Estimates, from a fitted model

For each compound: ML-estimated elastic constant C13 [GPa]; ML-estimated heat of formation [eV/atom]; ML-estimated coefficient of linear thermal expansion [10⁻⁶ K⁻¹]
SiAu₃: 123 -0.03 16.6
Mo₅TiB₂: 172 -0.41 7.0
LiVN₂: 68 -0.90 12.0
R-3c CuSO3: 31.4 -1.15 17.6
B₂N: 43.0 -0.68 5.7
VGe2: 58 -0.17 13.1
hexagonal ReB₁.₈Cl₀.₂ (P6₃/mmc): 152 -0.43 6.0
Nd₀.₇Yb₀.₃: 19.6 -0.03 16.7